Surrogate-model predictions

wurtzite GaN (P63mc), complex of substitutional fluorine on the nitrogen sublattice and a tin atom occupying a gallium site / ML-estimated HSE06 / binding energy (Fermi level at the conduction band's bottom): 1.11 eV